Calculated results with some random noise added

approximate HSE06 predicts that a Ga atom occupying a Ge site paired with Ga at a Ge site in rutile GeO2 [P42/mnm] has a (0/-1) level measured from the valence band maximum of -0.01 eV.
approximate HSE06 predicts that the nearest-neighbour configuration of Si occupying one N site and the N monovacancy in beta-Si3N4 has a ε(+1/0) referenced to the valence band edge of 2.26 eV.
approximate HSE06 gives a Zn atom occupying an Al site paired with a H atom at an interstitial site in α-Al2O3 a +1/0 level, VBM-referenced of 0.47 eV.
approximate HSE06 gives the nearest-neighbour pair of one Zr atom in place of a host Y atom and a vacancy on the Y sublattice in bixbyite Y2O3 (remark: the host may rearrange around Zr_Y–v_Y(+1)) a +1/-2 level relative to the VBM of 1.62 eV.
approximate HSE06 gives Ge at an In site paired with a F atom at an interstitial site in bixbyite In2O3 (remark: Ge_In–F_i can rearrange into a lower defect) a (+1/0) level measured from the valence band maximum of 0.87 eV.
approximate HSE06 predicts that Mg at a site normally held by Hf and one Ta atom in place of a host Hf atom side by side in Hf0.5Zr0.5O2 in hafnia's polar orthorhombic form, with Hf and Zr in alternate (001) planes (remark: some electrons of Mg_Hf–Ta_Hf(-5) may be the host's own; Mg_Hf–Ta_Hf(-5) may not be converged) has a transition level above valence band (-2/-5) of 5.91 eV.
approximate HSE06 gives the N_O-H_i pair in hexagonal La2O3 a thermodynamic 0/-2 level above the valence band of 4.44 eV.
approximate HSE06 predicts that Al in place of one Si atom next to substitutional N on the O sublattice in α-quartz SiO2 has a +1/0 charge-state transition energy above the VBM of 1.36 eV.
approximate HSE06 predicts that a single N vacancy immediately neighbouring one Zr atom in place of a host Al atom in wurtzite AlN [P63mc] has a 0/-1 level relative to the VBM of 4.2 eV.
approximate HSE06 predicts that the O vacancy paired with the O vacancy in hafnon, HfSiO4 has a -3/-4 ionization level above the VBM of 7.08 eV.
approximate HSE06 predicts that the first-neighbour pair formed by one N atom in place of a host B atom and Be on the B sublattice in h-BN [P63/mmc] has an energy of the +1/0 transition above the valence band top of 1.84 eV.
approximate HSE06 gives Zn substituting for Si paired with an extra, interstitial H atom in diamond cubic Si [Fd-3m] (remark: at or just beyond a band edge in HSE06) a (+1/0) level measured from the valence band maximum of -0.26 eV.
approximate HSE06 gives Si on Ga's site next to interstitial N in wurtzite GaN [P63mc] a transition level for +2/+1 relative to the VBM of 0.8 eV.
approximate HSE06 predicts that substitutional Ti on the W sublattice in bulk 2H-WS2 has a E(0/-1) − E_VBM of 0.56 eV.
approximate HSE06 gives a nearest-neighbor pair of a V_O vacancy and substitutional Li on the Mg sublattice in MgO [Fm-3m] a transition level above valence band (0/-1) of 5.13 eV.
approximate HSE06 predicts that a single Si atom replacing Ga adjacent to Mg substituting for Ga in β-Ga2O3 has a (+1/0) level measured from the valence band maximum of 0.6 eV.
approximate HSE06 predicts that N on O's site next to interstitial Li in monoclinic HfO2 [P21/c] has a transition level for +2/0 relative to the VBM of 2.14 eV.
approximate HSE06 gives Y on Ca's site next to interstitial H in CaF2 [Fm-3m] (remark: Y_Ca–H_i(+2) is lower with its parts further apart) a (+2/0) level measured from the valence band maximum of 5.06 eV.
approximate HSE06 gives a vacancy of Zn next to a vacancy of Zn in wurtzite ZnO [P63mc] (remark: the host may rearrange around v_Zn–v_Zn(-1)) a transition level above valence band (-1/-3) of 1.71 eV.
approximate HSE06 predicts that the H_i-H_i pair in 3C-SiC has a transition level above valence band (+2/0) of 1.31 eV.
approximate HSE06 gives a vacancy on the O sublattice adjacent to interstitial H in Si2N2O [Cmc21] (remark: the atom fills the vacancy) a thermodynamic charge transition level (+1/-1) from the valence band of 4.27 eV.
approximate HSE06 gives the In vacancy and substitutional S on the As site side by side in CuAu-I ordered InGaAs2 [P-4m2] (an ordered alloy) a ε(-1/-2) above the valence band maximum of 0.75 eV.
approximate HSE06 predicts that Al on the C site next to B on the C site in diamond has a thermodynamic +1/0 level above the valence band of -0.1 eV.
approximate HSE06 gives the nearest-neighbour pair of Zn occupying one In site and the Cd-on-In substitution in zinc-blende InP (remark: the host may rearrange around Cd_In–Zn_In(0); Cd_In–Zn_In(-1) may not be converged) a transition level above valence band (0/-1) of 0.33 eV.
approximate HSE06 predicts that Mg at a site normally held by Cu immediately neighbouring the V_O defect in cuprite (Cu2O) (remark: Mg_Cu–v_O(+1) has rearranged away from the named sites; Mg_Cu–v_O(0) has rearranged away from the named sites) has a ε(+1/0) − E_V of 1.62 eV.
approximate HSE06 predicts that a vacancy left by a missing O atom in the first coordination shell of Sc on the Zr sublattice in monoclinic ZrO2 [P21/c] (remark: at or just beyond a band edge in HSE06) has a -1/-2 level relative to the VBM of 5.67 eV.
approximate HSE06 gives substitutional O on the P site paired with the Cd-on-Ga substitution at nearest-neighbour distance in zinc-blende GaP a ε(0/-2) above the valence band maximum of 2.22 eV.
approximate HSE06 gives a single Li atom replacing Be and substitutional Li on the Be site side by side in α-BeO a ε(0/-1) referenced to the valence band edge of 1.01 eV.
approximate HSE06 predicts that Nb occupying one Ti site paired with a single Ti vacancy at nearest-neighbour distance in anatase TiO2 (remark: the host may rearrange around Nb_Ti–v_Ti(+1)) has a (+1/-3) level measured from the valence band maximum of 1.61 eV.
approximate HSE06 gives Ta at a site normally held by W directly beside an empty W lattice site in 2H-WSe2 (remark: Ta_W–v_W(-3) may not be converged) a E(-2/-3) − E_VBM of 1.34 eV.